# Properties predicted by machine learning for possibly hypothetical materials (not calculations)

[ML-r2SCAN] Re3Pb/amorphous ZrO2 gate stack (remark: a learned potential made the glass; this method failed a lab check): effective work function = 4.45 eV
[ML-HSE06 + spin-orbit coupling] InP/Si0.75Ge0.25 heterostructure, pseudomorphic on GaAs(001) (remark: this method failed a lab check): electron barrier from the first layer into the second = -0.25 eV
[ML-PBEsol] Mn6CH5 (space group P-31m): predicted band gap = 0.00 eV
[ML-r2SCAN] Ba4AlSn3 (space group Pmm2): predicted band gap = 0.00 eV
[ML-r2SCAN] Zr2TiSi2 (space group Fmm2): resistivity at 300 K = 35.3 μΩ cm
[ML-r2SCAN] Hf3Fe8In (space group R3m), (11-26) surface: work function = 3.96 eV
[ML-r2SCAN] LaC2/InAlAs2 (001) stack: interface energy = -0.43 J/m²
[ML-r2SCAN] HfPt3 on ZnO(10-10): interface energy = 0.75 J/m²
[ML-r2SCAN+rVV10] bilayer SbAsO4 (remark: this method failed a lab check): work of separation = 0.436 J/m²
[ML-r2SCAN] BaCaMgP2 (space group Cmc21), at 300 K: isotopically pure lattice thermal conductivity = 2.81 W/(m K)
[ML-r2SCAN+rVV10] Mg2BeCd3Hg6Se12 (space group I-42m): bulk modulus = 54 GPa
[ML-HSE06] K3ErSi3O8(OH)2 (space group Pnma) (remark: 4f levels left out): predicted band gap = 6.38 eV
[ML-r2SCAN] LaInB12 (space group Fm-3m): shear modulus = 106 GPa
[ML-PBEsol] La6Zn9Ni6SnGe13 (space group C2/m): formation energy = -0.55 eV/atom
[ML-r2SCAN+rVV10 with HSE06 band edges] P42/mnm SnO2(101) on P4mm BaTiO3(100): valence offset (film less substrate) = -0.47 eV
[ML-r2SCAN] MnRhRu2 (space group Ama2): formation energy = -0.09 eV/atom
[ML-r2SCAN] AgLi15O8 (space group F-43m), (110)-oriented surface: surface energy = 0.82 J/m2
[ML-r2SCAN with HSE06 band edges] TiIr on Si(110), with segregated N (remark: this method failed a lab check): electron barrier = 0.47 eV
[ML-r2SCAN+rVV10] TaNi2Se2 (space group Pnma), (101) surface: work function = 4.80 eV
[ML-r2SCAN+rVV10] CoAl(110) on NaTaO3(010) (orthorhombic perovskite structure) (remark: this method failed a lab check): work of separation = 0.63 J/m²
[ML-r2SCAN+rVV10] Pt2CoMg3 (space group Pn-3m): bulk modulus = 121 GPa
[ML-HSE06] LiAlSn (space group F-43m), interstitial Al (remark: further charges may be stable): transition level above valence band (+1/0) = 0.22 eV
[ML-r2SCAN+rVV10 with HSE06 band edges] Ag (111) in contact with SiO2 (111) (α-cristobalite type): electron barrier = 4.79 eV
[ML-r2SCAN with HSE06 band edges] CaIn2Se4 (space group Fddd), In antisite on the Ca site (InCa) (remark: further charges may be stable): transition level above valence band (0/-1) = 1.23 eV
[ML-r2SCAN+rVV10] amorphous Ge-Ta-P-O (cation ratio Ge:Ta:P = 54:27:19) (remark: a learned potential made the glass): density = 4.58 g/cm³
[ML-r2SCAN] CsLuP2O7 (space group P21/c): formation energy = -2.91 eV/atom
[ML-r2SCAN+U on a learned potential's paths] Ba4Mn3O10 (space group Cmce), Va_{Ba} migration, ion charge: 2, path: the easiest: migration barrier = 2.03 eV
[ML-r2SCAN+rVV10 with HSE06 band edges] AgGaS2 (101)/tetragonal ZrO2 (001) stack, lattice match 3: valence offset (film less substrate) = 2.93 eV
[ML-r2SCAN+U+rVV10] ordered TiBr0.5Cl1.5 (space group Pmn2_1): formation energy = -1.74 eV/atom
[ML-HSE06] amorphous germanium-antimony-selenium (24 at.% Ge, 11 at.% Sb and 65 at.% Se) (remark: a learned potential made the glass): predicted gap without tail states = 2.25 eV
[ML-r2SCAN+rVV10] SrSc5Ba6 (space group C2/m): formation energy = 0.15 eV/atom
[ML-r2SCAN] Ca2MgO3 (space group P-3m1), (01-11)-oriented surface, from the bulk band edges: ionization potential = 4.32 eV